Calculated results with some random noise added

approximate HSE06 predicts that one Li atom in place of a host Ga atom next to In substituting for Ga in β-Ga2O3 (remark: the host may rearrange around In_Ga–Li_Ga(+1)) has a +1/0 thermodynamic level (from VBM) of 1.35 eV.
approximate HSE06 gives the 1NN complex of a single H interstitial with a single F vacancy in cubic CaF2 (remark: the atom fills the vacancy) a charge-neutral pair binding energy of 3.93 eV.
approximate HSE06 gives B on the Ga sublattice in the first coordination shell of substitutional Li on the Ga site in α-GaN (remark: the host may rearrange around B_Ga–Li_Ga(+1)) a ε(+1/0) referenced to the valence band edge of 0.16 eV.
approximate hybrid DFT (HSE06) predicts that the complex formed by a substitutional Ga impurity at the Si site and a substitutional vanadium impurity at the Si site in 4H-SiC has a charge-state transition level (−/0) referenced to the VBM of 1.46 eV.
approximate r2SCAN gives Br migration by the interstitial mechanism in SrTiO3 (I4/mcm) (tetragonal, charge -1) (remark: r2SCAN's barrier changed by +0.34 eV from the smaller supercell to the larger, so it may not be converged in the cell's size) a migration barrier (in all three dimensions) of 2.25 eV.
approximate HSE06 predicts that F on O's site next to P on Si's site in orthorhombic Si2N2O has a binding energy (attraction positive) for F_O(+1) + P_Si(+1) → F_O–P_Si(+2) of -1.43 eV.
approximate HSE06 gives the Sc_Ga-V_Ga pair carrying total charge -3 in GaSb (zinc-blende) a hopping barrier for long-range diffusion (in all three dimensions) of 1.75 eV.
approximate HSE06 predicts that the 1NN complex of C substituting for Al with the Cl_O substitutional defect in corundum (Al2O3) (remark: C_Al–Cl_O(-3) has rearranged away from the named sites; C_Al–Cl_O can rearrange into a lower defect; the host may rearrange around C_Al(-3)) has a complex binding energy, C_Al(-3) + Cl_O(+1) + e⁻ → C_Al–Cl_O(-3) of 4.76 eV.
approximate HSE06 predicts that a complex of Sn substituting for Si and substitutional B on the Si site at nearest-neighbour separation in α-quartz SiO2 (remark: the host may rearrange around B_Si–Sn_Si(-3); B_Si–Sn_Si(-3) may not be converged) has a binding energy (positive if they attract) (Fermi level at the conduction band's bottom) of 0.37 eV.
approximate HSE06 predicts that a H atom at an interstitial site beside a Ti atom occupying a Hf site in o-HfO2 (Pca21) (remark: some electrons of Ti_Hf–H_i(-6) may be the host's own; Ti_Hf–H_i(-6) may not be converged) has a charge-conserving binding energy for Ti_Hf(-2) + H_i(-1) + 3 e⁻ → Ti_Hf–H_i(-6) of 0.33 eV.
approximate HSE06 predicts that a Mg_B substitution paired with substitutional Si on the B sublattice in BN (F-43m) has a charge-neutral pair binding energy of 5.95 eV.
approximate HSE06 predicts that a nearest-neighbor pair of a Li atom occupying a Mg site and B on the Mg site in rock-salt MgO has a binding energy of the complex formed via B_Mg(+1) + Li_Mg(-1) → B_Mg–Li_Mg(0) of 1.11 eV.